amorphous Si0.84K0.16O1.76 by ML-r2SCAN (remark: a learned potential made the glass) => static dielectric constant 4.82
amorphous Ge12S88 by ML-r2SCAN (remark: a learned potential made the glass) => static dielectric constant 4.95
amorphous Al78Hf22 oxynitride with 34% N by ML-r2SCAN (remark: a learned potential made the glass) => static dielectric constant 12.1
amorphous Si58Zr26Bi16 oxynitride with 16% N by ML-r2SCAN (remark: a learned potential made the glass) => static dielectric constant 10.8
amorphous Ge23As14Se63 by ML-r2SCAN (remark: a learned potential made the glass) => static dielectric constant 8.9
amorphous Hf0.65Ge0.24Si0.11O2 by ML-r2SCAN (remark: a learned potential made the glass) => static dielectric constant 13.6
amorphous Ta42Ni39La19 oxide by ML-r2SCAN (remark: a learned potential made the glass) => static dielectric constant 18.6
amorphous Si0.44Ti0.3Al0.26OxNy (N/(N+O) = 0.5) by ML-r2SCAN (remark: a learned potential made the glass) => static dielectric constant 12.6
amorphous Al0.64Y0.3Si0.06O1.53 by ML-r2SCAN (remark: a learned potential made the glass) => static dielectric constant 11.1
amorphous Sn0.82Al0.18O1.91 by ML-r2SCAN (remark: a learned potential made the glass) => static dielectric constant 13.8
amorphous B–C–N–H (25 at.% B, 5 at.% C, 38 at.% N and 32 at.% H, ρ = 2.335 g/cm³) by ML-r2SCAN (remark: a learned potential made the glass) => static dielectric constant 6.06
amorphous Y76Hf18Zr6 oxynitride with 44% N by ML-r2SCAN (remark: a learned potential made the glass) => static dielectric constant 21.6